{"formula": "Ge4 Sc3 Y3", "sg": "#220", "case": "Sc self-interstitial", "xc": "ML-HSE", "remark": "further charges may be stable", "transition level below conduction band (+1/0) [eV]": 0.10}